Estimates, from a fitted model

Columns: ML-estimated band gap [eV]; ML-estimated Knoop hardness [GPa]; ML-estimated T_m [K]; ML-estimated atomic volume [Å^3]
ZnCa<sub>2</sub>P<sub>2</sub>: 1.85 5.2 1600 22.4
NaLa<sub>3</sub>GeS<sub>7</sub>: 2.86 4.2 1600 23.0
CuIn<sub>0.94</sub>Al<sub>0.06</sub>Se<sub>2</sub> (I-42d): 1.06 2.3 1200 24.1
In<sub>2</sub>Bi<sub>4</sub>Pb<sub>4</sub>S<sub>3.9</sub>Se<sub>9.1</sub>: 0.61 0.75 1000 27.1
HgKP: 0.47 1.7 890 27.4
Mg0.99Ni0.01O: 6.92 9 3000 9.24
MnZnTe<sub>1.75</sub>S<sub>0.25</sub>: 2.03 1.6 1300 27.9
Cd<sub>0.96</sub>Hg<sub>0.04</sub>Se: 1.54 0.8 1400 28.1